Surrogate-model predictions

With ML-estimated HSE06, we obtain for Te in place of one O atom paired with a Li interstitial in wurtzite ZnO (remark: shallow levels aren't counted) a transition level below conduction band (+2/+1) of 2.43 eV.
With ML-estimated r2SCAN, we obtain for Fe migration by the vacancy mechanism in SnO2 in P42/mnm (rutile, on Sn's site, paired with a vacancy of Sn, charge -3) a long-range migration barrier of 2.76 eV.
With ML-HSE06, we obtain for S substituting for O next to substitutional Al on the Hf site in HfZrO4 in Pc (an ordered alloy) a reaction energy gain for Al_Hf(+1) + S_O(+6) → Al_Hf–S_O(+7) of 3.68 eV.
With estimated HSE06, we obtain for Ni_i in the +1 charge state in In2O3 (bixbyite) a rate-limiting migration barrier of 0.57 eV.
Calculations on one Be atom in an interstitial position and interstitial O on neighbouring sites in monoclinic HfO2 with surrogate HSE06 yield a pair binding energy for a Fermi level at the conduction band's bottom of 0.09 eV.
With surrogate HSE06, we obtain for O at an interstitial site immediately neighbouring the C-on-O substitution in α-Al2O3 in R-3c (remark: shallow levels aren't counted) a ε(+4/+3) referenced to the valence band edge of 1.75 eV.
With ML-HSE06, we obtain for one Cd atom in place of a host Ga atom next to a single Na atom replacing Ga in wurtzite GaN (remark: shallow levels aren't counted) a transition level below conduction band (0/-1) of 2.44 eV.
With ML-predicted HSE06, we obtain for Ba on Zr's site next to Y on Zr's site in monoclinic ZrO2 a Fermi-level-dependent binding energy at the host's own trapped hole's level of 0.28 eV.
With estimated HSE06, we obtain for Ti replacing a Si atom beside a C_N substitution in sinoite (Si2N2O) (remark: shallow levels aren't counted) a +1/0 ionization level above the VBM of 0.32 eV.
Calculations on interstitial Zr diffusion in C in Fd-3m (diamond-cubic, charge +4) with ML-predicted r2SCAN yield a migration barrier of 2.56 eV.
With ML-estimated r2SCAN, we obtain for the interstitial Ca atom [+2] in rhombohedral LiTaO3 an energy barrier for diffusion (excluding formation) of 2.06 eV.
Calculations on the Na interstitial next to the vanadium interstitial in cubic GaAs with ML-HSE06 (remark: shallow levels aren't counted) yield a double donor level (+2/+1) above Ev of 0.87 eV.
With ML-HSE06, we obtain for a C_N substitution next to a Zn_Al substitution in wurtzite AlN a binding energy (positive if they attract) (Fermi level at mid-gap) of -0.61 eV.
Calculations on La on Ga's site next to interstitial H in β-Ga2O3 with surrogate HSE06 yield a binding energy of the +1 complex of 0.18 eV.
With estimated r2SCAN, we obtain for Re substituting Si and migrating via a Si vacancy carrying total charge +1 in 4H-SiC a diffusion barrier of 5.45 eV.
Calculations on migration of interstitial hafnium in BAs in F-43m (zinc-blende, charge 0) with ML-estimated r2SCAN yield a hopping barrier for long-range diffusion of 2.63 eV.